Output of a DFT surrogate for materials that may not exist (not simulated directly)

crystal & symmetry & theory & lowest plasmon [eV] \\
\hline
Pd$_{2}$ScBa & P4/mmm, #123 & ML-DFT-r2SCAN & 9.4 \\